crystal, symmetry, theory, elastic shear modulus [GPa]
SrPb(SeO4)2, "I-4, No. 82", ML-r2SCAN, 28
Ba2Ni2Sc, "Cmmm, No. 65", ML-r2SCAN, 10
RbY10Mn5Ge3B2, P-4m2, ML-r2SCAN, 33
CoSbO4, "I41md, No. 109", ML-r2SCAN+U, 104
Y10AlFe5SiB12, R3m, ML-r2SCAN+rVV10, 71
Mn3Al2Cr9Si2, "P321, No. 150", ML-r2SCAN, 97
Ni6Sn2As, "P-62m, No. 189", ML-r2SCAN, 45
Rb4K2Be2O5, "C2/m, No. 12", ML-r2SCAN, 13
Cs3Sn4I6Br6, "Pmmn, No. 59", ML-r2SCAN+rVV10, 7
Sr7Mg35TaIn14, "C2/c, No. 15", ML-r2SCAN, 26
CsInBiSb3, "Pnma, No. 62", ML-r2SCAN+rVV10, 13
Ce3HfPt4PbBi3, "P-43m, No. 215", ML-r2SCAN, 40